{"formula": "ordered InGaGe0.5Si0.5As2", "sg": "Imm2", "xc": "ML-r2SCAN with spin–orbit coupling", "VB spin splitting [meV]": 0.2}
{"formula": "PtGa2Ni2", "sg": "I4/mmm", "xc": "ML-r2SCAN", "interband ε2 at 1.25 eV": 19}
{"formula": "ErCo3Ga2", "sg": "Imma", "xc": "ML-r2SCAN", "interband ε2 at 5 eV": 9}
{"formula": "YOF(0001) covered by CuAu(101)", "xc": "ML-r2SCAN+rVV10", "remark": "this method failed a lab check", "contact angle [deg]": 132}
{"formula": "La3SnHf5Se3S10", "sg": "C2/m", "xc": "ML-PBEsol", "E [GPa]": 79}
{"formula": "MgAg8Sn2", "sg": "Immm", "xc": "ML-r2SCAN", "elastic modulus c13 [GPa]": 69}
{"formula": "La2RhO4", "sg": "I4/mmm", "xc": "ML-r2SCAN", "density of states at the Fermi energy [per eV per atom]": 0.19}
{"formula": "Ta2CuSiW2", "sg": "P4/mcc", "xc": "ML-r2SCAN", "bulk modulus (K) [GPa]": 251}
{"formula": "Hf3GeO8", "sg": "I-42m", "case": "U(Hf), in the growth limit that most favours this defect", "xc": "ML-r2SCAN with HSE06 band edges", "remark": "further charges may be stable", "formation energy in the -1 charge state with the Fermi level at the valence band maximum [eV]": 4.8}
{"formula": "Sr2PaAl7N2O12", "sg": "P-1", "xc": "ML-r2SCAN", "density of states effective mass for electrons [m_e]": 25}
{"formula": "Nb(110) (Im-3m) on Cu3Sn(001) (Pmmn)", "xc": "ML-r2SCAN+rVV10", "contact potential difference Φ(film) − Φ(substrate) [eV]": 0.1}
{"formula": "Ca2PdInO6", "sg": "P21/c", "xc": "ML-r2SCAN", "density ρ [g/cm3]": 5.5}
{"formula": "Ta4Zn3Co4Ge", "sg": "C222", "xc": "ML-r2SCAN", "L*": 79}
{"formula": "CaMnGe", "sg": "P4/nmm", "xc": "ML-HSE06", "refractive index n": 3.9}
{"formula": "CuGeO3", "sg": "P21/c", "case": "at T = 300 K", "xc": "ML-r2SCAN", "lattice thermal conductivity κL for 100 nm grains [W/m·K]": 7}
{"formula": "Ba2Ag3PtGa4", "sg": "P-4m2", "xc": "ML-r2SCAN", "interband ε2 at 2 eV": 13}